RhTe/GaN (0001) / ML-r²SCAN / interface energy: 1.4 J/m²
Na<sub>3</sub>NpF<sub>6</sub> (P2<sub>1</sub>/c) / ML-r²SCAN / predicted band gap: 1.7 eV
ZrW<sub>2</sub>/InGaAs<sub>2</sub> (001) / ML-r²SCAN with HSE06 band edges (remark: this method failed a lab check) / electron barrier: -0.1 eV
Sn (110) [I4<sub>1</sub>/amd] grown on ThO<sub>2</sub> (110) [Fm-3m] / ML-r²SCAN+rVV10 (remark: this method failed a lab check) / work of separation: 0.8 J/m²
amorphous Ti33As6Te18Se43 / ML-r²SCAN+rVV10 (remark: a learned potential made the glass) / density: 4.7 g/cm³
Li<sub>4</sub>Rh<sub>2</sub>B (I4/mmm), (1 1 0)-oriented surface / ML-r²SCAN / surface energy: 0.9 J/m²
CsTlGe<sub>2</sub>Te<sub>4</sub> (P2<sub>1</sub>/c) / ML-r²SCAN+rVV10 / hole mass: 1.1 m_e
a-Sn<sub>0.56</sub>Si<sub>0.44</sub>O<sub>2</sub> / ML-r²SCAN+rVV10 (remark: a learned potential made the glass) / density: 4.5 g/cm³
SbTeSe<sub>3</sub>S (P2/m), (1 0 0)-oriented surface / ML-r²SCAN / work function: 5.2 eV
WGe<sub>2</sub>/4H-SiC (0001) / ML-r²SCAN / interface energy: 2.0 J/m²
PbGe<sub>0.75</sub>Ti<sub>0.25</sub>O<sub>3</sub>/YScO<sub>3</sub> interface grown on LaAlO<sub>3</sub>(001) / an ML model of a dielectric-dependent hybrid + SOC (remark: this method failed a lab check) / electron barrier from the first layer into the second: 3.1 eV
PbTiO<sub>3</sub>/LaY<sub>0.5</sub>Al<sub>0.5</sub>O<sub>3</sub> interface grown on Ba<sub>0.5</sub>Sr<sub>0.5</sub>HfO<sub>3</sub>(001) / an ML model of a dielectric-dependent hybrid + SOC (remark: this method failed a lab check) / electron barrier from the first layer into the second: 3.2 eV
P<sub>9</sub>Te<sub>4</sub>S<sub>16</sub> (I-4) / ML-r²SCAN / formation energy: -0.1 eV per atom
MgSrPdO<sub>4</sub> (Imma) / ML-r²SCAN / mean electron effective mass: 0.9 electron masses
Pb<sub>0.5</sub>Ca<sub>0.5</sub>HfO<sub>3</sub>/PbTi<sub>0.75</sub>Hf<sub>0.25</sub>O<sub>3</sub> interface grown on Ca<sub>0.5</sub>Pb<sub>0.5</sub>HfO<sub>3</sub>(001) / an ML model of a dielectric-dependent hybrid + SOC (remark: this method failed a lab check) / hole barrier from the first layer into the second: 0.0 eV
YHf<sub>4</sub>Zn<sub>5</sub> (P4/mmm), (0 0 1)-oriented surface / an ML model of the study of adsorption in HSE06+D4 (starting from r²SCAN's structures) / adsorption energy of H by HSE06+D4: -0.9 eV
Ag2AlO(BO3) (P-3), C on O's site / ML-r²SCAN with HSE06 band edges (remark: further charges may be stable) / transition level above valence band (0/-1): 2.1 eV
Co (0001) bonded to C (111) (diamond type) / ML-r²SCAN+rVV10 (remark: this method failed a lab check) / work of separation: 2.1 J/m²
Ca3Al2S6 (I4/mmm) / ML-DD-RSH-CAM / predicted band gap: 2.7 eV
Hg<sub>3</sub>FeIr<sub>2</sub>O<sub>9</sub> (P6<sub>3</sub>/mmc) / ML-r²SCAN+U (remark: without LO-TO splitting) / highest zone-center phonon frequency: 689 cm⁻¹
CuF2 (P42/mnm), (100) surface / ML-r²SCAN+U / ionization potential: 8.0 eV
CsLi<sub>2</sub>TaSe<sub>4</sub> (Ama2) / ML-r²SCAN and r²SCAN+rVV10 / static dielectric constant: 7
Cmcm TiSi2(001) on P21/c Ba3As14(010) / ML-r²SCAN+rVV10 (remark: this method failed a lab check) / work of separation: 1.0 J/m²
a-Hf<sub>0.54</sub>Si<sub>0.23</sub>Zr<sub>0.23</sub>O<sub>2</sub> / ML-r²SCAN+rVV10 (remark: a learned potential made the glass) / formation energy: -3.5 eV/atom
BaTi<sub>0.5</sub>Zr<sub>0.5</sub>O<sub>3</sub>/Ba<sub>0.5</sub>Sr<sub>0.5</sub>Zr<sub>0.75</sub>Hf<sub>0.25</sub>O<sub>3</sub> interface grown on BaSnO<sub>3</sub>(001) / an ML model of a dielectric-dependent hybrid + SOC (remark: this method failed a lab check) / hole barrier from the first layer into the second: 0.4 eV
Fe<sub>3</sub>Ga<sub>2</sub>Ge (P6<sub>3</sub>/mmc), neutral iron monovacancy, at the Fe-rich extreme / ML-r²SCAN / formation energy: 1.0 eV
KZr5Te10 (P-1) / ML-r²SCAN+rVV10 / bulk modulus: 21 GPa
Nb<sub>2</sub>Se/InGaP<sub>2</sub> (110) / ML-r²SCAN with HSE06 band edges (remark: this method failed a lab check) / electron barrier: 0.8 eV
BiGaO<sub>3</sub>/YIn<sub>0.5</sub>Sc<sub>0.5</sub>O<sub>3</sub> interface grown on LaScO<sub>3</sub>(001) / an ML model of a dielectric-dependent hybrid + SOC (remark: this method failed a lab check) / hole barrier from the first layer into the second: 1.0 eV
CaSi<sub>4</sub>Zn<sub>2</sub>Al (R-3m) / ML-r²SCAN / predicted band gap: 0.0 eV
Zn<sub>3</sub>Cd<sub>3</sub>P<sub>4</sub>Se<sub>3</sub>S<sub>13</sub> (P-1), cadmium antisite on the sulfur site / ML-r²SCAN+rVV10 with HSE06 band edges (remark: further charges may be stable) / transition level above valence band (0/-1): 2.3 eV
a-Si<sub>0.6</sub>B<sub>0.4</sub>O<sub>x</sub>N<sub>y</sub> (N/(N+O) = 0.39) / ML-r²SCAN (remark: a learned potential made the glass) / static dielectric constant: 4.8